# Properties predicted by machine learning for possibly hypothetical materials (not first-principles results)

Calculations on SnFe2SrBaAs (Pmmm, orthorhombic) with ML-DFT-r2SCAN yield a spin polarisation of current of 26 %.

Calculations on GaGdCl (P-3m1, trigonal) with ML-r2SCAN+U+rVV10 yield a spin polarisation of current of 18 %.

Calculations on BiCo6La12 (Im-3, cubic) with ML-DFT-r2SCAN yield a spin polarisation of current of 9 %.

With ML-r2SCAN+U, we obtain for Mn3O5F (P21) a spin polarisation of current of 100 %.

With ML-DFT-r2SCAN, we obtain for MgNiAu2B (P4/mmm) a spin polarisation of current of 15 %.

With ML-DFT-r2SCAN, we obtain for CuIrBiHf (F-43m, cubic) a spin polarisation of current of 18 %.

Calculations on Mn5Cr4Ti (P4/mmm, tetragonal) with ML-DFT-r2SCAN yield a spin polarisation of current of 48 %.

With ML-DFT-r2SCAN, we obtain for YNi4Ca (F-43m, cubic) a spin polarisation of current of -6 %.